monolayer ZrNCl contacted by Ni(100)
functional: ML-r2SCAN+rVV10 with HSE06 band edges
remark: this method failed a lab check
E$_c$ − E$_F$ at the interface: 0.06 eV

monolayer PtSe$_2$ contacted by TiN(100)
functional: ML-r2SCAN+rVV10 with HSE06 band edges
remark: this method failed a lab check
E$_c$ − E$_F$ at the interface: 0.49 eV

monolayer ZrS$_3$ contacted by Bi(01$\bar{1}$2)
functional: ML-r2SCAN+rVV10 with HSE06 band edges
remark: this method failed a lab check
E$_c$ − E$_F$ at the interface: 0.11 eV

monolayer ZrSe$_2$ contacted by Tl(0001)
functional: ML-r2SCAN+rVV10 with HSE06 band edges
remark: this method failed a lab check
E$_c$ − E$_F$ at the interface: 0.21 eV